Rough figures, taken from calculations and perturbed at random.

For the unrelaxed work of separation for ML HfSe2/In(101), the approximate r2SCAN+rVV10 value is 0.20 J/m².
The approximate DFT-r2SCAN value of the unrelaxed work of separation for TcZr in contact with a-HfO2 (remark: a learned potential made the glass) is 3.16 J/m².
Using approximate r2SCAN+rVV10, we find that the unrelaxed work of separation for monolayer TiS3 on W(110) (remark: the sheet didn't stay whole) is 5.50 J/m².
The approximate DFT-r2SCAN value of the unrelaxed work of separation for crystalline Sc on amorphous Al2O3 with 4.5 O/nm² between them (remark: a learned potential made the glass) is 3.8 J/m².
The unrelaxed work of separation that approximate DFT-r2SCAN assigns to largely disordered Pt3Zr in contact with a-ZrO2, with 7 O/nm² at the interface (remark: a learned potential made the glass) is about 3.9 J/m².
According to approximate r2SCAN+rVV10, the unrelaxed work of separation for ML phosphorene/Os(10-10) (remark: the sheet didn't stay whole) equals about 5.06 J/m².
Checked the approximate DFT-r2SCAN unrelaxed work of separation for Mn3Ta in contact with a-ZrO2 (remark: a learned potential made the glass) and got 3.1 J/m².
The unrelaxed work of separation obtained with approximate DFT-r2SCAN for crystalline MoW in contact with a-HfSiO4, with 7 O/nm² at the interface (remark: a learned potential made the glass) is about 1.4 J/m².
The value we adopt for the approximate DFT-r2SCAN unrelaxed work of separation of Sr3Cd in contact with a-Al2O3 (remark: a learned potential made the glass) is 1.9 J/m².
